Machine-learning estimates, not calculations

Crystal & Theory & Remark & Ideal work of separation [J/m²] \\
\hline
P4/nmm HfSiS(001) on Fm-3m Cu(100) & surrogate r²SCAN+rVV10 & - & 1.44 \\
Pt(111) on top of PtAl(110) & surrogate r²SCAN+rVV10 & - & 3.9 \\
V6Si5(010) on top of KI(100) & surrogate r²SCAN+rVV10 & this method failed a lab check: work of separation & 0.47 \\
Hf(10-10) on top of CaZnF4(101) & surrogate r²SCAN+rVV10 & this method failed a lab check: work of separation & 3.24 \\
Pbam Y4C5(100) on Pm-3m TiIr3(100) & surrogate r²SCAN+rVV10 & - & 2.94 \\
Pb(100) on top of Nb2GaC(0001) & surrogate r²SCAN+rVV10 & - & 2.56 \\
P42/mnm TaO2(100) on P63/mmc Zr2InN(0001) & surrogate r²SCAN+rVV10 & - & 2.95 \\
NdMg2(111) on top of SrMg2N2(0001) & surrogate r²SCAN+rVV10 & this method failed a lab check: work of separation & 1.55 \\